Predictions of a model fitted to DFT (not calculations):

the interface of Al0.375Ga0.625As0.5625Sb0.4375 with aluminum arsenide grown on InP(001) was studied in ML-HSE06 with spin–orbit coupling (remark: this method failed a lab check), where its conduction band offset of AlAs with respect to Al0.375Ga0.625As0.5625Sb0.4375 equals -0.20 eV.
Ni6Cd2CN in P4/mmm, no. 123 was studied in ML-r²SCAN, where its bulk modulus equals 199 GPa.